Machine-learning estimates, not calculations

compound, system, method, "binding energy of the complex ((Ag_Al–Be_Al) (q = 0) formed from Ag_Al (q = 0) + Be_Al (q = 0), energy cost of separating the pair) [eV]"
2H-AlN, defect pair of an Ag dopant on an Al site and a Be dopant on an Al site, ML-predicted HSE06, 0.48